Machine-learning estimates, not calculations

cubic NiAl(110) deposited on cubic ZnGa₂O₄(110) by surrogate r2SCAN+rVV10 (remark: this method failed a lab check: work of separation) -> work of separation per unit area 1.74 J m⁻²
Pnnm PtGe2(101) on Pa-3 MgSe2(110) by surrogate r2SCAN+rVV10 (remark: this method failed a lab check: work of separation) -> work of separation per unit area 0.98 J m⁻²
tetragonal NbAs(103) deposited on body-centered tetragonal In(001) by surrogate r2SCAN+rVV10 -> work of separation per unit area 1.36 J m⁻²
Cmcm ScGe2(010) on P6/mmm LaGa2(10-12) by surrogate r2SCAN+rVV10 -> work of separation per unit area 2.22 J m⁻²
Fm-3m Al(110) on I-42d CdSnAs2(110) by surrogate r2SCAN+rVV10 (remark: this method failed a lab check: work of separation) -> work of separation per unit area 1.04 J m⁻²
V(110)/BaO-terminated BaSnO₃(001) by surrogate r2SCAN+rVV10 (remark: this method failed a lab check: a work of adhesion's change between two substrates) -> interface separation energy 1.48 J m⁻²
Nb(110)/CdF₂(111) by surrogate r2SCAN+rVV10 (remark: this method failed a lab check: a work of adhesion's change between two substrates) -> interface separation energy 1.98 J m⁻²
delafossite PtCoO₂(0001) deposited on hexagonal GaN(101̄0) by surrogate r2SCAN+rVV10 (remark: this method failed a lab check: work of separation) -> work of separation per unit area 3.65 J m⁻²
ilmenite-type CaSnO₃(0001) deposited on cubic Si(110) by surrogate r2SCAN+rVV10 -> work of separation per unit area 0.45 J m⁻²
TaN(112̄0) [P6̄m2] deposited on rhombohedral Ga₂O₃(0001) by surrogate r2SCAN+rVV10 (remark: this method failed a lab check: work of separation) -> work of separation per unit area 2.61 J m⁻²
cubic TiIr₃(111) deposited on cubic CdTe(111)B by surrogate r2SCAN+rVV10 (remark: this method failed a lab check: work of separation) -> work of separation per unit area 2 J m⁻²
fcc Rh(100) deposited on stannite Cu₂CdGeTe₄(001) by surrogate r2SCAN+rVV10 (remark: this method failed a lab check: work of separation) -> work of separation per unit area 2.83 J m⁻²
cubic ScAl₃(110) deposited on D03 Fe₃Al(110) by surrogate r2SCAN+rVV10 -> work of separation per unit area 3.38 J m⁻²
hexagonal Cd(101̄0) deposited on fcc Pt(111) by surrogate r2SCAN+rVV10 -> work of separation per unit area 2.95 J m⁻²
cubic Ti₂C(100) deposited on tetragonal Sn(100) by surrogate r2SCAN+rVV10 -> work of separation per unit area 2.37 J m⁻²
Pbcn FeAl3Si2(100) on I4/m Nb5Te4(110) by surrogate r2SCAN+rVV10 -> work of separation per unit area 0.92 J m⁻²
rhombohedral NaHF₂(011̄2) deposited on cubic NaF(100) by surrogate r2SCAN+rVV10 -> work of separation per unit area 0.41 J m⁻²
cubic YPd₃(110) deposited on hexagonal Be(101̄0) by surrogate r2SCAN+rVV10 -> work of separation per unit area 3.65 J m⁻²
hexagonal WC(112̄0) deposited on tetragonal TiH₂(112) by surrogate r2SCAN+rVV10 -> work of separation per unit area 3.3 J m⁻²
L12 NbRh₃(100) deposited on cubic CsF(100) by surrogate r2SCAN+rVV10 (remark: this method failed a lab check: work of separation) -> work of separation per unit area 0.58 J m⁻²
Pn-3m Ag2O(110) on Pm-3m SrTiO3(110) by surrogate r2SCAN+rVV10 -> work of separation per unit area 0.89 J m⁻²
scheelite-type CaZnF₄(112) deposited on orthorhombic Rb₂S₃(110) by surrogate r2SCAN+rVV10 -> work of separation per unit area 0.54 J m⁻²
tetragonal Sn(110) deposited on tetragonal RbN₃(112) by surrogate r2SCAN+rVV10 (remark: this method failed a lab check: work of separation) -> work of separation per unit area 0.25 J m⁻²
hexagonal Nb₃S₄(101̄0) deposited on trigonal ZrTe₂(0001) by surrogate r2SCAN+rVV10 -> work of separation per unit area 0.98 J m⁻²
Cr(110) on MgB-ended MgB2(10−14) (aluminium diboride structure) by surrogate r2SCAN+rVV10 (remark: this method has passed no lab check, and failed one on pairs that react) -> interface separation energy 3.18 J m⁻²
perovskite CaSnO₃(100) deposited on rhombohedral BiFeO₃(112̄0) by surrogate r2SCAN+rVV10 -> work of separation per unit area 2.95 J m⁻²
hexagonal SrCuAs(101̄0) deposited on orthorhombic PtGeSe(010) by surrogate r2SCAN+rVV10 -> work of separation per unit area 1.04 J m⁻²
aragonite-type LaBO₃(100) deposited on cubic ZnS(110) by surrogate r2SCAN+rVV10 -> work of separation per unit area 0.57 J m⁻²
tetragonal FeF₂(101) deposited on trigonal SrMg₂N₂(101̄1) by surrogate r2SCAN+rVV10 -> work of separation per unit area 1.39 J m⁻²
fcc Pb(110) deposited on tetragonal CuAlS₂(110) by surrogate r2SCAN+rVV10 (remark: this method failed a lab check: work of separation) -> work of separation per unit area 0.53 J m⁻²
Fm-3m Ag(100) on Pm-3m TmTl(111) by surrogate r2SCAN+rVV10 -> work of separation per unit area 1.91 J m⁻²
Im-3m W(110) on Fm-3m CsF(100) by surrogate r2SCAN+rVV10 (remark: this method failed a lab check: work of separation) -> work of separation per unit area 0.32 J m⁻²